Within ML-r²SCAN+rVV10, monoclinic PPd₂Sb in Pm is found to have a daylight through a 10 nm film of 23.6 %. Within ML-r2SCAN, tetragonal In₃Nd₄Zn in P4/mmm is found to have a daylight through a 10 nm film of 19.5 %.